Provenance: each value below was estimated by a machine-learned model emulating the named method, and none was calculated or measured. Some random noise has been added.

Note on fluorite-type NiSi2(110) coated with V(110), with O at 2.4 atoms per nm² at the boundary (remark: not checked against measurements): work of adhesion (energy per area to part the interface into relaxed surfaces, leaving the impurity where the energy is lower) with ML-r2SCAN is about 2.8 J/m².
The ML-r2SCAN data give the work of adhesion (energy per area to part the interface into relaxed surfaces, leaving the impurity where the energy is lower) for Mo2C(110) (ζ-Fe2N structure) covered first with 3/4 ML of F and then with Tl(0001) (remark: not checked against measurements) as about 0.5 J/m2.
Note that the ML-r2SCAN+rVV10 film-substrate work of separation (including relaxation, with the impurity remaining on the surface where it is more stable) for the CuAu(101)/Ta2C(01-11) (anti-CdI2 structure) stack with 1.9 H atoms per square nanometre between the layers (remark: this method has passed no lab check, and failed one on pairs that react) is 2.56 J/m2.
The value we adopt for the ML-r2SCAN relaxed work of separation (cost per unit area of detaching the film, with the impurity on the more favourable face) of Be(0001) on B-ended TaB2(0001) (aluminium diboride structure) with H at an areal density of 1.7 nm^-2 between them (remark: not checked against measurements) is 1.7 J/m2.
We consider Ba(110) on Ta2Si(112) (CuAl2 structure) with Zr at a dose of 1.1e15 cm^-2 trapped beneath the film (remark: this method has passed no lab check, and failed one on pairs that react), for which the ML-r2SCAN+rVV10 interfacial work of separation (both surfaces relaxed, impurity retained by the one that binds it more strongly) is 1.6 J/m².
With the ML-r2SCAN functional, the relaxed adhesion energy (work per area to split the interface, minimized over which surface keeps the impurity) for Cu(001) on Sb2O3(100) (valentinite structure) with 3.8 Cl atoms per square nanometre trapped beneath the film (remark: not checked against measurements) works out to about 0.2 J/m².
For Ru(0001) on CrB-type TaB(111) with Cl at an areal density of 8.2 nm^-2 where the two meet (remark: not checked against measurements), ML-r2SCAN gives the relaxed separation work (lower of the values for leaving the impurity on the film or on the substrate) as about 0.2 J/m².
ML-r2SCAN separation energy per unit area (after relaxation, impurity kept on the side that minimizes the energy) for RuAl(110) bonded to β-YF3-type YF3(001) with an amount of H equivalent to 3/4 ML in between (remark: not checked against measurements): 0.2 J/m².
Applied to Bi(0001) bonded to Ti-ended 211 MAX-type Ti2AlN(0001) with 6.5 atoms/nm² of B in between (remark: not checked against measurements), ML-r2SCAN gives the relaxed work of separation (cost per unit area of detaching the film, with the impurity on the more favourable face) as about 1.38 J/m².
Result for a layer of Tl(0001) on a substrate of molybdenum disilicide-type MoSi2(001) with 5.9 atoms of H per square nanometre sandwiched between them (remark: not checked against measurements), ML-r2SCAN level, interfacial work of separation: about 0.57 J/m2.
Question: For SrF2(111) (fluorite structure) covered first with Si at 1/2 monolayer coverage and then with Pt(001) (remark: not checked against measurements), what is the relaxed film-substrate work of separation in ML-r2SCAN? Answer: 0.4 J/m².
Within the ML-r2SCAN approximation, the relaxed work of separation (impurity left on the energetically preferred surface) for an overlayer of Bi(0001) on W-ended tungsten carbide-type WC(0001) with 1.1e15 H atoms per square centimetre at the buried interface (remark: not checked against measurements) takes the value about 0.7 J/m².
